ML-HSE predicts that Ga3AgRb2F12 (space group R-3m, No. 166) has an estimated bandgap energy of 4.83 eV.
ML-HSE06 with spin-orbit coupling predicts that BiKTeSe (space group R3m, No. 160) has an estimated bandgap energy of 1.23 eV.
ML-HSE predicts that Hg5OF11 (space group Cm, No. 8) has an estimated bandgap energy of 1.05 eV.
ML-HSE predicts that Au2CuO4 (space group Fd-3m, No. 227) has an estimated bandgap energy of 1.65 eV.
ML-HSE predicts that YbNaCl4 (space group P2/c, No. 13) has an estimated bandgap energy of 3.42 eV.
ML-HSE predicts that Re2CrCa2O12 (space group Pbcn, No. 60) has an estimated bandgap energy of 4.27 eV.
ML-HSE gives C4H3S2N2I (space group P21, No. 4) an estimated bandgap energy of 2.90 eV.
ML-HSE predicts that Ti2H8Li2N10O3 (space group P-1, No. 2) has an estimated bandgap energy of 3.34 eV.
ML-HSE predicts that ZrCu16Gd15O48 (space group Cm, No. 8) has an estimated bandgap energy of 1.55 eV.
ML-evGW0 gives GaBiTeO6 (space group P-31c, No. 163) an estimated bandgap energy of 4.15 eV.
ML-HSE gives Sn2Y3C (space group Pnma, No. 62) an estimated bandgap energy of 0.00 eV.
ML-HSE predicts that Mg4CuSc (space group P4/mmm, No. 123) has an estimated bandgap energy of 0.00 eV.
ML-DD-RSH-CAM with spin-orbit coupling gives Ag3In3Se2S4 (space group C2/c, No. 15) an estimated bandgap energy of 1.22 eV.
ML-HSE gives Ni2As2O7 (space group P1) an estimated bandgap energy of 4.21 eV.
ML-HSE predicts that C16H11BrCl2O2 (space group P-1) has an estimated bandgap energy of 3.64 eV.
ML-HSE gives PbInNaS4 (space group P4122, No. 91) an estimated bandgap energy of 1.49 eV.